| crystal | symmetry | theory | birefringence |
|---|---|---|---|
| BNaO5Te | C2/c | ML-DFT-r2SCAN | 0.095 |
| Zn2SeS | Cmm2 | ML-DFT-HSE06 | 0.011 |
| Na2O2Zn | Ibam | ML-DFT-HSE06 | 0.095 |
| B4Cr3O12Y | R32 | ML-r2SCAN+U and HSE06 | 0.098 |
| Ag3CaF6 | P21/c | ML-DFT-HSE06 | 0.140 |
| CuO3P | P212121 | ML-DFT-r2SCAN | 0.052 |
| GeO8SSn6 | I41/amd | ML-DFT-HSE06 | 0.027 |
| CsSmGeTe4 | P212121 | ML-r2SCAN and r2SCAN+rVV10 | 0.448 |
| SrBiO2I | Cmcm | ML-DFT-r2SCAN | 0.153 |
| BrF4Rb | Immm | ML-DFT-HSE06 | 0.207 |
| Rb2NiF12 | P-1 | ML-DFT-HSE06 | 0.038 |
| Ca2Eu2Gd2Si3O14 | I4122 | ML-DFT-r2SCAN | 0.016 |
| Be2HgTe3 | Cc | ML-r2SCAN, of the electrons alone, at long wavelengths | 0.108 |
| CdF6Sn2 | P-1 | ML-DFT-HSE06 | 0.084 |
| CuMn2O8V2 | P2/m | ML-r2SCAN+U and HSE06 | 0.160 |
| O8Pd2Te3 | C2/c | ML-DFT-HSE06 | 0.187 |
| Hf3O8Sn | I-42m | ML-DFT-HSE06 | 0.090 |
| Bi4Ca4CsSn4Te4Tl | P-1 | ML-r2SCAN and r2SCAN+rVV10 | 0.714 |
| AuBi4Rb3 | Pmmn | ML-DFT-r2SCAN | 1.303 |
| Sr3Cu2O4Br2 | I4/mmm | ML-DFT-HSE06 | 0.232 |
| CuSiO3 | Amm2 | ML-DFT-HSE06 | 0.178 |
| Mo4Na4O16Zr | Pmn21 | ML-DFT-r2SCAN | 0.044 |
| C11H10BrF3N2O3S | P-1 | ML-r2SCAN and r2SCAN+rVV10 | 0.313 |
| Cr(SmF4)2 | C2/c | ML-DFT-HSE06 | 0.025 |
| Li2MnSnSe4 | I-4 | ML-DFT-HSE06 | 0.034 |
| As7NNa8Si4 | Ibam | ML-r2SCAN and r2SCAN+rVV10 | 0.334 |
| AlCl6In3 | Cmc21 | ML-DFT-HSE06 | 0.068 |
| Ge2O7Sc2 | R3 | ML-HSE06, of the electrons alone, at long wavelengths | 0.022 |
| Ca2Mg2O5Sr | R-3m | ML-r2SCAN and HSE06 | 0.008 |
| Ca2MgS3 | P-3m1 | ML-DFT-HSE06 | 0.001 |
| Na2Pb3S6Th | C2/m | ML-DFT-HSE06 | 0.178 |
| BiCaO5V | P21/c | ML-DFT-HSE06 | 0.090 |